Machine-learning estimates, not calculations

Compound  Space group  System  Method  Result
Ru  -  vacancy-mediated N_Ru (V_Ru partner), hcp  ML-estimated r2SCAN  long-range migration barrier 1.74 eV
In2O3  Ia-3  +1 state of As on the O site paired with a O vacancy, bixbyite  ML-estimated r2SCAN  hopping barrier for long-range diffusion 2.33 eV
NiSi  -  Li on Ni moving with a neighbouring V_Ni, orthorhombic  ML-r2SCAN  hopping barrier for long-range diffusion 2.06 eV
ZnS  F-43m  interstitial Zr atom, q = 0, zinc-blende  ML-r2SCAN  migration energy 1.17 eV
SnO  P4/nmm  germanium migration by the interstitial mechanism, tetragonal, charge +2  surrogate HSE06  hopping barrier for long-range diffusion 1 eV
4H-SiC  -  N_int, q = +3  estimated r2SCAN  long-range migration barrier 1.49 eV
Ge  -  mobile interstitial Fe [+3], diamond-cubic  ML-predicted HSE06  activation energy for migration 0.68 eV
BeO  P63mc  Ga atom at an interstitial site in the -1 charge state, wurtzite  estimated r2SCAN  migration barrier 1.07 eV
fluorite CaF2  -  Y_Ca–V_Ca pair in the -1 charge state  ML-r2SCAN  long-range migration barrier 2.8 eV
WS2  -  Si interstitial [0], bulk 2H  surrogate HSE06  long-range migration barrier 0.88 eV
InGaZnO4  P2/m  interstitial B atoms in charge state -1, ordered crystalline  surrogate r2SCAN  migration barrier 1.61 eV
TiO2  -  interstitial Ta atoms in charge state +3, anatase  estimated r2SCAN  migration barrier 1.66 eV